Calculated results with some random noise added

zinc-blende AlAs (F-43m), O on As's site by approximate HSE06 => transition level below conduction band (+1/0) 0.48 eV
monoclinic ordered Hf$_{0.5}$Zr$_{0.5}$O$_2$ (Pc, #7), N-Ti pair (N$_\text{O}$–Ti$_\text{Hf}$), chemically ordered alloy by approximate HSE06 => transition level below conduction band (+1/-1) 3.58 eV
monoclinic InGaZnO$_4$ (IGZO) (P2/m, #10), Al-Li pair (Al$_\text{Zn}$–Li$_\text{Zn}$), chemically ordered alloy by approximate HSE06 => transition level below conduction band (+1/0) 3.06 eV
wurtzite GaN (P63mc), In on Ga's site next to P on N's site by approximate HSE06 => transition level below conduction band (+1/0) 2.53 eV
hexagonal germanium dioxide, Hf-vacancy pair (Hf$_\text{Ge}$–v$_\text{O}$) by approximate HSE06 => transition level below conduction band (+2/0) 2.07 eV
cubic diamond (carbon), O-vacancy complex (O$_\text{C}$–v$_\text{C}$) by approximate HSE06 => transition level below conduction band (+2/+1) 4.46 eV
c-silicon, Bi-Te pair (Bi$_\text{Si}$–Te$_\text{Si}$) by approximate HSE06 => transition level below conduction band (+1/0) 0.14 eV
CaF2 (Fm-3m), vacancy of F next to interstitial H by approximate HSE06 (remark: the atom fills the vacancy) => transition level below conduction band (+2/0) 4.69 eV
wurtzite beryllium oxide, B-Li pair (B$_\text{Be}$–Li$_\text{Be}$) by approximate HSE06 (remark: some electrons of B_Be–Li_Be(-4) may be the host's own; B_Be–Li_Be(-4) may not be converged) => transition level below conduction band (-2/-4) 0.15 eV
monoclinic ZrO2 (P21/c), Nb on Zr's site next to a vacancy of Zr by approximate HSE06 (remark: the host may rearrange around Nb_Zr–v_Zr(+1); the host may rearrange around Nb_Zr–v_Zr(0)) => transition level below conduction band (+1/0) 3.18 eV
4H-SiC (P63mc), P on C's site next to a vacancy of Si by approximate HSE06 (remark: P_C–v_Si(-1) can rearrange into a lower defect; P_C–v_Si can rearrange into a lower defect) => transition level below conduction band (-1/-2) -0.1 eV
cubic MgO (magnesium oxide) (Fm$\bar{3}$m, #225), magnesium divacancy (v$_\text{Mg}$–v$_\text{Mg}$) by approximate HSE06 => transition level below conduction band (-2/-3) 4.65 eV
monoclinic gallium oxide, N-Sn pair (N$_\text{O}$–Sn$_\text{Ga}$) by approximate HSE06 => transition level below conduction band (+2/+1) 3.02 eV
zinc-blende GaAs (F-43m), Se on As's site next to a vacancy of As by approximate HSE06 (remark: the host may rearrange around Se_As–v_As(0); Se_As–v_As can rearrange into a lower defect) => transition level below conduction band (+2/0) 0.56 eV
beta-silicon nitride, Mg-vacancy pair (Mg$_\text{Si}$–v$_\text{N}$) by approximate HSE06 => transition level below conduction band (-1/-2) 1.31 eV
zinc-blende gallium phosphide, Cd-vacancy pair (Cd$_\text{Ga}$–v$_\text{P}$) by approximate HSE06 => transition level below conduction band (0/-1) 0.77 eV
zinc-blende indium phosphide, Si-vacancy pair (Si$_\text{In}$–v$_\text{P}$) by approximate HSE06 (remark: at or just beyond a band edge in HSE06) => transition level below conduction band (0/-1) -0.07 eV
tetragonal HfSiO$_4$ (hafnium silicate) (I4$_1$/amd, #141), B-Si pair (B$_\text{Si}$–Si$_\text{Hf}$) by approximate HSE06 (remark: the host may rearrange around B_Si–Si_Hf(+2)) => transition level below conduction band (+2/0) 6.94 eV
alpha-quartz silica (P3$_2$21, #154), B-Mg pair (B$_\text{Si}$–Mg$_\text{Si}$) by approximate HSE06 (remark: B_Si–Mg_Si(-3) may not be converged) => transition level below conduction band (-2/-3) 2.75 eV
cuprite cuprous oxide, Zn-Zn pair (Zn$_\text{Cu}$–Zn$_\text{Cu}$) by approximate HSE06 => transition level below conduction band (+1/0) 1.15 eV